Surrogate-model predictions

We ran ML-estimated r²SCAN+rVV10 on a film of Ni3Sn4 (001) on vanadium monoboride (010) and found that its interface separation energy is 3.31 J/m^2. When a film of copper (110) on trigonal silica (10-10) is calculated with ML-estimated r²SCAN+rVV10 (remark: this method failed a lab check: work of separation), the interface separation energy is 2.15 J/m^2. We ran ML-estimated r²SCAN+rVV10 on a film of Cu3AsS4 (010) on LaOS (110) and found that its interface separation energy is 0.81 J/m^2. When I4/mmm MoSi2(001) on Pmc21 AlInN2(010) [wurtzite (10-10)] is calculated with ML-estimated r²SCAN+rVV10 (remark: this method failed a lab check: work of separation), the interface separation energy is 2.84 J/m^2. We ran ML-estimated r²SCAN+rVV10 on a film of Ta5B6 (111) on platinum silicide (011) and found that its interface separation energy is 3.07 J/m^2. We ran ML-estimated r²SCAN+rVV10 on Pm-3m CsPbBr3(100) on Pna21 BiInO3(110) and found that its interface separation energy is 0.55 J/m^2. We ran ML-estimated r²SCAN+rVV10 on a film of titanium disilicide (021) [Cmcm] on sodium yttrium sulfide (0001) (remark: this method failed a lab check: work of separation) and found that its interface separation energy is 0.4 J/m^2. When P63/mmc Ti2GaN(0001) on I4/mmm HfH2(101) is calculated with ML-estimated r²SCAN+rVV10, the interface separation energy is 3.49 J/m^2. We ran ML-estimated r²SCAN+rVV10 on a film of beryllium (10-10) on CoSn (0001) and found that its interface separation energy is 4.23 J/m^2. We ran ML-estimated r²SCAN+rVV10 on a film of Co2MnSi (110) on cubic gallium nitride (110) (remark: this method failed a lab check: work of separation) and found that its interface separation energy is 2.05 J/m^2. When a film of yttrium diboride (10-10) on palladium (100) is calculated with ML-estimated r²SCAN+rVV10, the interface separation energy is 4.73 J/m^2. We ran ML-estimated r²SCAN+rVV10 on a film of copper(I) bromide (100) on bismuth oxyiodide (001) and found that its interface separation energy is 0.38 J/m^2.